Rough figures, taken from calculations and perturbed at random

monoclinic HfO2 in P21/c, N on the O sublattice as a nearest neighbour of Ca occupying one Hf site by approximate HSE06 (remark: the host may rearrange around Ca_Hf–N_O(+4); Ca_Hf–N_O(+4) may not be converged; the host may rearrange around Ca_Hf(0)) → complex binding energy for total charge +4 1.54 eV
wurtzite AlN, Ga_Al substitution next to a Zr_Al substitution by approximate HSE06 → binding energy for Ga_Al(0) + Zr_Al(-1) → Ga_Al–Zr_Al(-1) 0.08 eV
cubic BN, empty N lattice site paired with substitutional C on the B site at nearest-neighbour distance by approximate HSE06 (remark: C_B–v_N can rearrange into a lower defect; v_N can rearrange into a lower defect) → association energy for C_B(+1) + v_N(+1) → C_B–v_N(+2) 0.08 eV
wurtzite GaN in P63mc, Fe_Ga substitutional defect and substitutional Sc on the Ga site side by side by approximate HSE06 → association energy for Fe_Ga(-1) + Sc_Ga(0) → Fe_Ga–Sc_Ga(-1) 0.68 eV
4H-SiC in P63mc, Mg_Si substitution beside Ga replacing a Si atom by approximate HSE06 → binding energy (positive if they attract) (Ga_Si(-1) + Mg_Si(-1) → Ga_Si–Mg_Si(-2)) -0.2 eV
zinc-blende GaAs in F-43m, Cu on the Ga sublattice as a nearest neighbour of Ga occupying one As site by approximate HSE06 (remark: Cu_Ga–Ga_As(+2) can rearrange into a lower defect; Cu_Ga–Ga_As can rearrange into a lower defect) → fixed-charge binding energy for Cu_Ga(0) + Ga_As(+1) + h⁺ → Cu_Ga–Ga_As(+2) 2.44 eV
α-Al2O3, Ca on Al's site next to F on O's site by approximate HSE06 → binding energy (positive if they attract) (Ca_Al(+1) + F_O(+1) → Ca_Al–F_O(+2)) -0.02 eV
monoclinic Ga2O3, Li_Ga-Zn_Ga pair by approximate HSE06 → binding energy in the neutral charge state 1.27 eV